A fitted model's guesses for known or invented materials

Calculations on the (110) surface of YNiIr2Si2 (yttrium nickel iridium silicide) (space group Imma) with ML-RPBE yield an E_ads(H) from RPBE of -0.7 eV. Calculations on Al3Tc on amorphous Al2O3 with ML-r²SCAN (remark: a learned potential made the glass; this method failed a lab check) yield an effective work function of 3.7 eV. With ML-r2SCAN+rVV10, we obtain for Cu6Sn5(100) deposited on AlAs(111)B (remark: this method failed a lab check) an ideal work of separation (W_sep) of 1.4 J m⁻². Calculations on the sulfur self-interstitial in SrCd3S4 (strontium cadmium sulfide) (space group P-43m) with ML-r2SCAN+rVV10 with HSE06 band edges (remark: further charges may be stable) yield a (+/0) donor level above the valence band of 0.6 eV. Calculations on Cs3LaAc2S6 (cesium lanthanum actinium sulfide) (space group P42/mbc) (temperature: 300) with ML-r2SCAN+rVV10 yield a Tr(κL)/3 of the isotopically pure material at 300 K (BTE, r2SCAN functional) of 1.9 W/(m K). Calculations on a tin dopant on an antimony site in Ga4Sb3As (space group P-43m) with ML-HSE (remark: further charges may be stable) yield a (+/0) donor level above the valence band of 0.0 eV. Calculations on amorphous As20Se7Te46Ti27 with ML-r²SCAN (remark: a learned potential made the glass) yield a DC dielectric constant of 23. With ML-r2SCAN, quasi-harmonic to first order, we obtain for intermetallic TaIn (space group Pm-3m) a mean linear thermal expansion coefficient at 300 K from r2SCAN of 10 ×10⁻⁶ K⁻¹. With ML-r²SCAN, we obtain for YRhC (yttrium rhodium carbide) (space group P42/mmc) a heat of formation of -0.5 eV/atom. Calculations on MgMn7O12 (space group Im-3) with ML-r2SCAN+U (remark: without LO-TO splitting) yield an ω_max(Γ) of 599 cm⁻¹. Calculations on amorphous P2O5-SrO-Al2O3 (29 mol% P2O5 and 15.9 mol% Al2O3, balance SrO) with ML-r²SCAN (remark: a learned potential made the glass) yield a DC dielectric constant of 8. Calculations on KClO2 (space group P3121) with ML-r²SCAN yield an ε(0) of 5.5. Calculations on Sn on Bi's site in ZrBi9P3O20 (space group Cmc21) (in the growth that favours it most) with ML-r2SCAN with HSE06 band edges (remark: further charges may be stable) yield a formation energy for EF in the middle of the band gap of 0.7 eV. With ML-r²SCAN, we obtain for Mg2Ga2CoSiN5 (space group P2/c) a Tr(κL)/3 of the isotopically pure material at 300 K (BTE, r2SCAN functional) of 17 W/(m K). Calculations on ScAl3GaAuS6 (space group C2/c) with ML-r²SCAN yield an electron effective mass of 0.6 mₑ. With ML-r²SCAN, we obtain for the NaVSO3F4 (10-1) surface (space group P21/m) a H2O adsorption energy (r2SCAN) of -0.8 eV. With ML-r2SCAN+rVV10, we obtain for K2ZnGeTe4 (space group I-42m) an effective hole mass of 0.7 mₑ. Calculations on amorphous Ge18Sb18Se31S33 with ML-r²SCAN (remark: a learned potential made the glass) yield a DC dielectric constant of 12. Calculations on Rb2Li2PdO4 (rubidium lithium palladium oxide) (space group C2/m) with ML-r²SCAN yield an electron effective mass of 4 mₑ. With ML-r2SCAN+rVV10 with HSE06 band edges, we obtain for Bi2Te3 monolayer on an In(101) electrode (remark: this method failed a lab check) a φBn of -0.8 eV. Calculations on Ba2Ge11O24 (space group P1) with ML-r²SCAN yield an effective hole mass of 12 mₑ. With ML-r²SCAN, we obtain for the dilute limit of Ga doping in Cu (space group Fm-3m) a dissolution energy from the elemental solute of -0.4 eV. Calculations on TlNiF3 (thallium nickel fluoride) (space group Pm-3m) (T = 300 K) with ML-r2SCAN+U yield an isotopically pure lattice thermal conductivity of 2.7 W/(m K). With an ML model of a dielectric-dependent hybrid with spin–orbit coupling, we obtain for the Ag0.5K0.5NbO3/NaSbO3 heterojunction (substrate: BiAl0.25Sc0.75O3(001)) (remark: this method failed a lab check) an Ec(second layer) - Ec(first layer) of -0.6 eV.